Estimates from a network trained on simulations for real and hypothetical materials.

| Crystal | Functional | Remark | Young's modulus [GPa] |
|---|---|---|---|
| amorphous 84.4ZrO2-15.6Ta2O5 (mol%) | ML-r2SCAN+rVV10 | a learned potential made the glass | 127 |
| amorphous 62.9ZnO-14.3In2O3-22.9SiO2 (mol%) | ML-r2SCAN+rVV10 | a learned potential made the glass | 91 |
| amorphous 58.7ZrO2-14.4La2O3-10.6Al2O3-16.2HfO2 (mol%) | ML-r2SCAN+rVV10 | a learned potential made the glass | 122 |
| a-In53W19Se28 | ML-r2SCAN+rVV10 | a learned potential made the glass | 48 |
| a-Si0.7B0.3O0.925N0.617 | ML-r2SCAN+rVV10 | a learned potential made the glass | 109 |
| amorphous 62TiO2-20SiO2-18HfO2 (mol%) | ML-r2SCAN+rVV10 | a learned potential made the glass | 111 |
| a-Hf0.95Al0.05O0.987N0.658 | ML-r2SCAN+rVV10 | a learned potential made the glass | 166 |
| a-Si57N34H9 (mass density 2.864 g cm⁻³) | ML-r2SCAN+rVV10 | a learned potential made the glass | 191 |
| a-Si71Co19B10 | ML-r²SCAN | a learned potential made the glass; the modulus is about 15% above a fully relaxed glass's | 119 |
| a-Si0.53La0.4B0.07O0.466N0.866 | ML-r2SCAN+rVV10 | a learned potential made the glass | 108 |
| amorphous 63TiO2-37SiO2 (mol%) | ML-r2SCAN+rVV10 | a learned potential made the glass | 84 |
| a-Ga45Si23S32 | ML-r2SCAN+rVV10 | a learned potential made the glass | 76 |
| a-Si40Sb60 | ML-r2SCAN+rVV10 | a learned potential made the glass | 48 |
| a-Sb35P36Si7S22 | ML-r2SCAN+rVV10 | a learned potential made the glass | 29 |
| amorphous Si64Al27Mg9 oxide | ML-r2SCAN+rVV10 | a learned potential made the glass | 81 |
| amorphous 50WO3-27PbO-23TiO2 (mol%) | ML-r2SCAN+rVV10 | a learned potential made the glass | 41 |
| amorphous Fe66Co19Y15 | ML-r²SCAN | a learned potential made the glass; the modulus is about 15% above a fully relaxed glass's | 105 |
| amorphous 77SiO2-23CaO (mol%) | ML-r2SCAN+rVV10 | a learned potential made the glass | 65 |
| a-La0.61Si0.39O1.254N0.294 | ML-r2SCAN+rVV10 | a learned potential made the glass | 84 |
| Zr90Al10 metallic glass | ML-r²SCAN | a learned potential made the glass; the modulus is about 15% above a fully relaxed glass's | 72 |
| amorphous H24Al40Ta23O13 at 1.651 g/cm³ | ML-r2SCAN+rVV10 | a learned potential made the glass | 90 |
| amorphous 86.4SiO2-11.9Nb2O5-1.7Ga2O3 (mol%) | ML-r2SCAN+rVV10 | a learned potential made the glass | 59 |
| a-Si0.77Mg0.18Ba0.05O0.658N0.742 | ML-r2SCAN+rVV10 | a learned potential made the glass | 145 |
| amorphous P57Sb25Y18 oxide | ML-r2SCAN+rVV10 | a learned potential made the glass | 59 |